Output of a DFT surrogate for known or invented materials (not simulated directly):

Calculations on MnMo on an amorphous ZrO2 substrate, interfacial oxygen 4.5 nm⁻² with ML-r²SCAN (remark: a learned potential made the glass) yield a unrelaxed work of separation of 3.0 J/m².
With ML-r²SCAN, we obtain for a (111) slab of Zn3CuSc (P2_1/m, #11) a work function of 4.0 eV.
Calculations on hydrogen at an interstitial site (H_i) in GaY2N3 (Cmc2_1, #36) with ML-HSE (remark: further charges may be stable) yield a transition level above valence band (+1/0) of 2.3 eV.
Calculations on Zr8MnPb7O24 (P1, #1) with ML-B3LYP yield a static permittivity of 46.